Predictions of a model fitted to DFT for materials that may not exist (not calculations):

Calculations on a neutral Co vacancy in Co2V2O7 (space group C2/c) (Co-rich) with ML-r²SCAN yield an E_f of 4.15 eV.